Output of a DFT surrogate for possibly hypothetical materials (not first-principles results)

Task: estimate the ML-r2SCAN+rVV10 result for As5Ba8BeP (space group R-3, no. 148).
Answer: bulk modulus −V(∂P/∂V) 32 GPa